1. LaRu2/AlN (10-10): ML-r2SCAN with HSE06 band edges (remark: this method failed a lab check) n-type barrier height 2.94 eV
2. LaSe/GaSb (001): ML-r2SCAN with HSE06 band edges (remark: this method failed a lab check) n-type barrier height 0.46 eV
3. TiB2 on Si(001), with segregated Pd: ML-r2SCAN with HSE06 band edges (remark: this method failed a lab check) n-type barrier height 0.53 eV
4. MgCu2/ZnO (0001): ML-r2SCAN with HSE06 band edges (remark: this method failed a lab check) n-type barrier height -0.44 eV
5. LaRu2/β-Ga2O3 (001): ML-r2SCAN with HSE06 band edges (remark: this method failed a lab check) n-type barrier height 0.01 eV
6. NbZn3 on O-terminated diamond(111): ML-r2SCAN with HSE06 band edges (remark: this method failed a lab check) n-type barrier height 3.85 eV
7. AuCu on CdTe(001): ML-r2SCAN with HSE06 band edges (remark: this method failed a lab check) n-type barrier height 0.39 eV
8. Ti2AlN/InP (110): ML-r2SCAN with HSE06 band edges (remark: this method failed a lab check) n-type barrier height 0.16 eV
9. Hf2Si on ZnO(10-10): ML-r2SCAN with HSE06 band edges (remark: this method failed a lab check) n-type barrier height -0.25 eV
10. ScSe/3C-SiC (001): ML-r2SCAN with HSE06 band edges (remark: this method failed a lab check) n-type barrier height 0.47 eV
11. HfGa3 on InP(001): ML-r2SCAN with HSE06 band edges (remark: this method failed a lab check) n-type barrier height 0.32 eV
12. LaGa2/AlGaAs2 (001): ML-r2SCAN with HSE06 band edges (remark: this method failed a lab check) n-type barrier height 0.63 eV
13. PtSn2/3C-SiC (001): ML-r2SCAN with HSE06 band edges (remark: this method failed a lab check) n-type barrier height 0.63 eV
14. WB/AlGaN2 (000-1): ML-r2SCAN with HSE06 band edges (remark: this method failed a lab check) n-type barrier height 1.27 eV
15. PdSn on Si(001), with segregated W: ML-r2SCAN with HSE06 band edges (remark: this method failed a lab check) n-type barrier height 0.58 eV
16. TiNi on BeTe(110): ML-r2SCAN with HSE06 band edges (remark: this method failed a lab check) n-type barrier height 1.38 eV
17. HfSn/4H-SiC (000-1): ML-r2SCAN with HSE06 band edges (remark: this method failed a lab check) n-type barrier height 1.21 eV
18. ZrVSi/In2AsP (001): ML-r2SCAN with HSE06 band edges (remark: this method failed a lab check) n-type barrier height -0.09 eV
19. Tl/AlGaN2 (0001): ML-r2SCAN with HSE06 band edges (remark: this method failed a lab check) n-type barrier height 1.19 eV
20. TaB/Si (111), with segregated Ga: ML-r2SCAN with HSE06 band edges (remark: this method failed a lab check) n-type barrier height 0.61 eV
21. ZrGa2/ZnO (000-1): ML-r2SCAN with HSE06 band edges (remark: this method failed a lab check) n-type barrier height 0.14 eV
22. NbB2 on SiGe(110): ML-r2SCAN with HSE06 band edges (remark: this method failed a lab check) n-type barrier height 0.63 eV
23. ZrW2/Si (001): ML-r2SCAN with HSE06 band edges (remark: this method failed a lab check) n-type barrier height 0.29 eV
24. Nb5Si3 on InAlAs2(001): ML-r2SCAN with HSE06 band edges (remark: this method failed a lab check) n-type barrier height 0.56 eV
25. CaGe/c-BN (001): ML-r2SCAN with HSE06 band edges (remark: this method failed a lab check) n-type barrier height 2.91 eV
26. InBi on CdS(10-10): ML-r2SCAN with HSE06 band edges (remark: this method failed a lab check) n-type barrier height 0.29 eV
27. ScCu2Ga/Si (110), with segregated Te: ML-r2SCAN with HSE06 band edges (remark: this method failed a lab check) n-type barrier height 0.24 eV
28. CuAl2 on F-terminated diamond(110): ML-r2SCAN with HSE06 band edges (remark: this method failed a lab check) n-type barrier height 0.66 eV
29. PtSn4/AlGaN2 (10-10): ML-r2SCAN with HSE06 band edges (remark: this method failed a lab check) n-type barrier height 1.94 eV
30. Mo3Ge on Si(001), with segregated Se: ML-r2SCAN with HSE06 band edges (remark: this method failed a lab check) n-type barrier height 0.43 eV
31. Ni2B/Si (001), with segregated La: ML-r2SCAN with HSE06 band edges (remark: this method failed a lab check) n-type barrier height 0.38 eV
32. VPt2 on ZnO(0001): ML-r2SCAN with HSE06 band edges (remark: this method failed a lab check) n-type barrier height -0.62 eV